Surrogate-model predictions for known or invented materials (not simulated directly):

Calculations on orthorhombic rhodium indium phosphide Rh2InP (Pmmn) with ML-r2SCAN yield a bulk modulus B_0 of 159 GPa.
With ML-r2SCAN, we obtain for hexagonal cesium selenide Cs2Se2 (P63/mmc) a bulk modulus B_0 of 13.0 GPa.
Calculations on triclinic GaSbS2O2 (P-1) with ML-r2SCAN+U yield a bulk modulus B_0 of 27.9 GPa.
With ML-r2SCAN, we obtain for NaPr2RuO6 (P21/c) a bulk modulus B_0 of 122 GPa.
Calculations on tetragonal cobalt telluride Co3Te4 (P4/mmm) with ML-r2SCAN yield a bulk modulus B_0 of 51.0 GPa.
Calculations on tetragonal tantalum nickel boride Ta3Ni5B2 (P4/mbm) with ML-r2SCAN yield a bulk modulus B_0 of 257 GPa.
With ML-r2SCAN, we obtain for BeSiN2 (R-3m) a bulk modulus B_0 of 296 GPa.
Calculations on trigonal SrSn2Sb2As4 (P3m1) with ML-r2SCAN yield a bulk modulus B_0 of 40.2 GPa.
Calculations on orthorhombic V2O3F (Imma) with ML-r2SCAN+U yield a bulk modulus B_0 of 183 GPa.
With ML-r2SCAN, we obtain for tetragonal lanthanum yttrium tin carbide La2YSnC (P4/mmm) a bulk modulus B_0 of 72 GPa.
With ML-r2SCAN, we obtain for tetragonal Ca-Al-Ga-Au compound Ca4AlGaAu6 (P-42m) a bulk modulus B_0 of 69 GPa.
With ML-r2SCAN, we obtain for monoclinic strontium palladium germanide Sr2PdGe2 (C2/m) a bulk modulus B_0 of 51.0 GPa.